Properties predicted by machine learning for real and hypothetical materials

ML-r2SCAN shifted to the HSE06 gap gives monoclinic VON (P2_1/m) a n(589 nm) of 4.2.
ML-r2SCAN shifted to the HSE06 gap predicts that triclinic Pu2Sc2Se2O13 (P-1) has a n(589 nm) of 2.0.
ML-r2SCAN+U shifted to the HSE06 gap gives hexagonal W9Pb4Ba2O24 (P-6) a n(589 nm) of 2.7.
ML-r2SCAN+rVV10 shifted to the HSE06 gap gives monoclinic Ni3Se2O6I2 (C2/m) a n(589 nm) of 2.2.
an ML model of an independent-particle absorption spectrum (r2SCAN, shifted to HSE06's gap) gives monoclinic Ti7Ba8GeN16 (Cm) a n(589 nm) of 2.7.
ML-r2SCAN+rVV10 shifted to the HSE06 gap gives triclinic C14H14N2O4In (P-1) a n(589 nm) of 1.8.
ML-r2SCAN+rVV10 shifted to the HSE06 gap gives hexagonal Pt2NaSe3 (P6_3mc) a n(589 nm) of 4.0.
ML-r2SCAN+U shifted to the HSE06 gap gives monoclinic V4FeO11 (P2_1/c) a n(589 nm) of 2.4.
ML-r2SCAN shifted to the HSE06 gap gives orthorhombic Nb2Eu2Ba7Te6O27 (Pmma) a n(589 nm) of 2.1.
ML-r2SCAN+U shifted to the HSE06 gap gives VCoO2F4 (Immm) a n(589 nm) of 2.0.
ML-r2SCAN+rVV10 shifted to the HSE06 gap predicts that monoclinic C2H5ClN6PaP (P2_1/c) has a n(589 nm) of 2.0.
ML-r2SCAN shifted to the HSE06 gap gives cubic CoCaNaH6 (F-43m) a n(589 nm) of 1.9.
ML-r2SCAN shifted to the HSE06 gap predicts that monoclinic Ca3SeO10W2 (P2_1) has a n(589 nm) of 2.0.
ML-r2SCAN shifted to the HSE06 gap gives monoclinic Cd2Ge2AsP3 (C2) a n(589 nm) of 4.0.
ML-r2SCAN+rVV10 shifted to the HSE06 gap predicts that Na2Al2Sb3 (P21/c) has a n(589 nm) of 3.9.
ML-r2SCAN+U shifted to the HSE06 gap predicts that triclinic Pt4V5Pr4O22 (P-1) has a n(589 nm) of 2.7.
ML-r2SCAN+U shifted to the HSE06 gap gives triclinic Mn4MgO8 (P-1) a n(589 nm) of 2.3.
ML-r2SCAN+U+rVV10 shifted to the HSE06 gap gives LiIn5Br12 (C2/m) a n(589 nm) of 2.2.
ML-r2SCAN+rVV10 shifted to the HSE06 gap gives triclinic Ge4OF6 (P-1) a n(589 nm) of 1.8.
ML-r2SCAN shifted to the HSE06 gap gives hexagonal GaSc2TePO6 (P6_3/mmc) a n(589 nm) of 2.2.
ML-r2SCAN shifted to the HSE06 gap predicts that rhombohedral AgFrF6 (R-3m) has a n(589 nm) of 1.9.
ML-r2SCAN+rVV10 shifted to the HSE06 gap gives tetragonal Al2CdTe4 (I-4) a n(589 nm) of 3.0.
ML-r2SCAN+rVV10 shifted to the HSE06 gap gives trigonal Y2SiCl2 (P-3m1) a n(589 nm) of 2.4.
ML-r2SCAN+rVV10 shifted to the HSE06 gap gives triclinic Ag2VTaRb4Te8 (P1) a n(589 nm) of 2.6.